These calculated values have been blurred a little, so none is exact.

If approximate DFT-r2SCAN is used for Zn$_{Si}$-Te$_{Si}$ in Si, the resulting binding energy (energy released on pairing) for Te$_{Si}^{2+}$ + Zn$_{Si}^{2-}$ -> (Te$_{Si}$-Zn$_{Si}$)$^{0}$ is about 2.87 eV.
Entry for V$_{O}$-V$_{Ge}$ in alpha-quartz GeO$_{2}$ (remark: the host may rearrange around v_Ge–v_O(0); v_Ge–v_O(0) may not be converged; v_Ge–v_O can rearrange into a lower defect; v_Ge can rearrange into a lower defect): approximate DFT-r2SCAN binding energy (energy released on pairing) for V$_{Ge}^{0}$ + V$_{O}^{0}$ -> (V$_{Ge}$-V$_{O}$)$^{0}$ = 3.94 eV.
With exchange and correlation described by approximate DFT-HSE06, the binding energy (energy released on pairing) for V$_{O}^{0}$ + V$_{Si}^{4-}$ -> (V$_{O}$-V$_{Si}$)$^{4-}$ for a vacancy of O next to a vacancy of Si in Si2N2O (Cmc21) (remark: v_O–v_Si(-4) may not be converged; v_Si(-4) may not be converged; v_Si can rearrange into a lower defect) is about 1.38 eV.
Q: What is the approximate DFT-r2SCAN binding energy (energy released on pairing) for Sr$_{Hf}^{2+}$ + Y$_{Hf}^{0}$ -> (Sr$_{Hf}$-Y$_{Hf}$)$^{2+}$ for Y$_{Hf}$-Sr$_{Hf}$ in ferroelectric orthorhombic HfO$_{2}$ (remark: the host may rearrange around Sr_Hf–Y_Hf(+2); the host may rearrange around Sr_Hf(+2))? A: 0.58 eV.
System: V$_{In}$-Mo$_{In}$ in bixbyite In$_{2}$O$_{3}$; functional: approximate PBE0; binding energy (energy released on pairing) for Mo$_{In}^{+}$ + V$_{In}^{-}$ -> (Mo$_{In}$-V$_{In}$)$^{0}$: about 3.5 eV.
This section concerns Nb$_{Hf}$-Ca$_{Hf}$ in monoclinic HfO$_{2}$ (P2$_{1}$/c, No. 14), whose binding energy (energy released on pairing) for Ca$_{Hf}^{2-}$ + Nb$_{Hf}^{0}$ -> (Ca$_{Hf}$-Nb$_{Hf}$)$^{2-}$ in approximate PBE0 is about 0.45 eV.
Going by approximate DFT-r2SCAN, the binding energy (energy released on pairing) for Al$_{Zr}^{0}$ + Mg$_{Zr}^{0}$ -> (Al$_{Zr}$-Mg$_{Zr}$)$^{0}$ for Mg$_{Zr}$-Al$_{Zr}$ in monoclinic ZrO$_{2}$ (remark: the host may rearrange around Al_Zr–Mg_Zr(0)) should be 1.3 eV.
